Surrogate-model predictions

According to estimated r²SCAN+rVV10, ScF$_3$(110) covered by Mo$_3$Al$_2$C(110) (remark: this method failed a lab check: work of separation) has a work of separation of 1 J/m².
At the estimated r²SCAN+rVV10 level, P21/m ZrTe3(10-1) on Fd-3m LaRu2(100) shows a work of separation of 2.6 J/m².